Estimates, from a fitted model

Slide 4: In0.75Al0.25N at a glance
ML-estimated band gap: 1.76 eV

Slide 4: Cd2Re2Sn7 at a glance
ML-estimated thermal expansion coefficient: 14.1 ppm/K

Slide 4: CsTaSe6 at a glance
ML-estimated total thermal conductivity: 0.00288 W/(cm K)

Slide 4: C0.05N0.935Zr0.95 at a glance
ML-estimated Debye temperature: 580 K

Slide 4: CsCeMgSe3 at a glance
ML-estimated band gap: 2.89 eV

Slide 4: Ge0.91Ti0.02Bi0.08Te0.97S0.03 [R3m] at a glance
ML-estimated band gap: 0.58 eV

Slide 4: Ba2YCoCu2O7 at a glance
ML-estimated volume per atom: 13.47 Å³

Slide 4: C0.04Eu0.96CoO2.982 at a glance
ML-estimated formation enthalpy: -2.41 eV per atom

Slide 4: LaIr6 at a glance
ML-estimated work function: 3.7 electron volts

Slide 4: Ti3Ge at a glance
ML-estimated Debye temperature: 525 K

Slide 4: Cs2P2Se6 at a glance
ML-estimated band gap: 1.95 eV

Slide 4: GaAgCd2Se4 at a glance
ML-estimated band gap: 1.25 eV

Slide 4: P2Sn at a glance
ML-estimated formation enthalpy: -0.17 eV per atom

Slide 4: Y5Ge1.7Sb1.3 at a glance
ML-estimated highest zone-centre phonon frequency: 215 cm-1

Slide 4: Ba2MnReS6 at a glance
ML-estimated band gap: 0.85 eV

Slide 4: Zr5Ge2.6Ru0.4 at a glance
ML-estimated Debye temperature: 301 K